Properties predicted by machine learning for real and hypothetical materials (not simulated directly).

crystal, space group, theory, free-carrier plasma energy without interband screening [eV]
Y6Si5Ga, #65, ML-r²SCAN, 3.25
Tb3Pt4Ge2, #12, ML-r²SCAN, 3.60